# Learned estimates of DFT results for possibly hypothetical materials (not simulated directly)

- Ca2Zr2Sc4N5 (I-4, No. 82): ML-r²SCAN Debye temperature TD 523 K
- Sc2AgAu3 (Pmm2): ML-r²SCAN Debye temperature TD 222 K
- La8GeAl3S4 (R-3m, No. 166): ML-r2SCAN+rVV10 Debye temperature TD 270 K
- La9Tl2V6Zn9Co3 (R3, No. 146): ML-r²SCAN Debye temperature TD 238 K
- Ta4MoMn (P4/mmm, No. 123): ML-r²SCAN Debye temperature TD 324 K
- La3Co2Ga3 (C2/m, No. 12): ML-r²SCAN Debye temperature TD 248 K
- CaAgPtSi2 (I-4m2, No. 119): ML-r²SCAN Debye temperature TD 318 K
- Rb2Cd2PoO6 (C2/m, No. 12): ML-r²SCAN Debye temperature TD 274 K